{"compound": "Tl₇Sc₉O₂₄", "space_group": "P-1", "system": "(012)-oriented surface", "method": "ML-r²SCAN", "surface energy per unit area [J/m²]": 0.9}
{"compound": "FeNO₄", "space_group": "I4₁md", "method": "ML-r²SCAN", "formation energy from the elements [eV/atom]": -0.7}
{"compound": "amorphous Ga₀.₅₆Si₀.₄₄O₀.₇₂₁N₀.₆₆₆", "method": "ML-r²SCAN", "remark": "a learned potential made the glass", "static relative permittivity": 10}
{"compound": "Pd5B2 on 3C-SiC(001)", "method": "ML-r²SCAN", "interfacial energy σ [J/m²]": 1.1}
{"compound": "tetragonal ZnP₂(001) with an orthorhombic SrRuO₃(010) overlayer", "method": "ML-r2SCAN+rVV10", "remark": "this method failed a lab check", "work per unit area to separate the interface into two free surfaces [J/m²]": 1.8}
{"compound": "Lu₂Sc₃Mo₁₀N₃O₂", "space_group": "P-62m", "system": "(10-10)-oriented surface", "method": "an ML model of the study of adsorption in HSE06 (starting from r2SCAN's structures)", "HSE06-calculated hydrogen adsorption energy ΔE_H [eV]": -1.2}
{"compound": "ZrO₂ with a largely disordered AgIn metal gate", "method": "ML-r²SCAN", "remark": "a learned potential made the glass; this method failed a lab check", "WF_eff [eV]": 4.0}
{"compound": "Au₃In deposited on GaN(0001)", "method": "ML-r²SCAN", "interfacial energy σ [J/m²]": 1.0}